ordered Ba0.5Sr0.5Si [Amm2, #38] | ML-DFT-r2SCAN | reflectance (λ = 650 nm): 36.8 %